Se vacancy in KCu2NbSe4 (Ama2) (in the growth that favours it most) was studied in ML-r2SCAN+rVV10 with HSE06 band edges (remark: further charges may be stable), where its defect formation energy at mid-gap equals 2.72 eV. Within ML-r²SCAN, Pd14SnNb3S2 (#115) is found to have an enthalpy of formation of -0.45 eV per atom. C3HClO3 (#14) was studied in ML-r2SCAN+rVV10, where its conduction-band effective mass equals 5.3 m_0. NbLiCs2O4 (#44) was studied in ML-HSE06, where its estimated energy band gap equals 5.93 eV. SiBAsC (#147) was studied in ML-r²SCAN, where its ε_s equals 10.2. Within ML-HSE06, a (012)-oriented surface of Fe3ScLa2As6O24 (#64) (from the bulk band edges) is found to have an ionization potential of 8.48 eV. amorphous Ni59Zr29Y12 oxide was studied in ML-r2SCAN with HSE06's shift (remark: a learned potential made the glass; this method failed a lab check), where its estimated optical gap E_opt from Tauc extrapolation equals 4.48 eV. a bilayer of HfNI was studied in ML-r2SCAN+rVV10 (remark: this method failed a lab check), where its work of separation W_sep equals 0.277 J m⁻². A (011)-oriented surface of Sr2Au (#71) was studied in ML-RPBE, where its C adsorption energy (RPBE) equals 3.43 eV. Within ML-r²SCAN, PdCu/InAs (001) is found to have an energy per unit interface area of 0.23 J m⁻². Within ML-r²SCAN, a crystalline Mo3WN4 electrode on a-Al2O3 (remark: a learned potential made the glass; this method failed a lab check) is found to have a metal gate effective work function of 4.26 eV. FeO(NO3) (Pcca) was studied in ML-HSE06, where its ion-clamped dielectric constant equals 3.18. Within ML-r²SCAN, TiNa3CsO4 (#2) is found to have a conduction-band effective mass of 0.55 m_0. PuTl3F6 (#166) was studied in ML-HSE06, where its estimated energy band gap equals 2.57 eV. Within ML-r2SCAN+rVV10, Al2InAu6 (#15) is found to have an enthalpy of formation of -0.24 eV per atom. Within ML-HSE06, vanadium at the H position in C10H7N3O (#2) (remark: further charges may be stable) is found to have a transition level ε(+1/0) measured from the VBM of 1.73 eV. Within ML-r²SCAN, ordered UGa2Si1.5Sn1.5 (#44) is found to have a shear modulus of 44.1 GPa. Within ML-r2SCAN on a learned potential's paths, Se hopping between interstitial positions in BeMg3Se4 (#121) (path: the easiest) is found to have a migration energy ΔE_m of 0.36 eV. Within ML-HSE06, AlZn2Cd2LiTe6 (#122) is found to have an estimated energy band gap of 2.29 eV. V2Ti2CrO8 (#15) was studied in ML-r2SCAN+U (remark: without LO-TO splitting), where its top zone-centre optical mode equals 718 cm-1. A (11-20)-oriented surface of OsHo6O12 (#148) was studied in ML-r²SCAN, where its specific surface energy equals 1.32 J m⁻². Gd12Zr3Si21N44 (P21) was studied in ML-r2SCAN+rVV10, where its effective mass of a hole (m*_h) equals 3.14 m_0. a crystalline MoOs electrode on a-Al2O3, with 2 O/nm² at the interface was studied in ML-r²SCAN (remark: a learned potential made the glass; this method failed a lab check), where its metal gate effective work function equals 4.67 eV. Within ML-RPBE, the (001) surface of Rh4Pt2Be5 (I4/mmm) is found to have a N adsorption energy (RPBE) of -0.15 eV.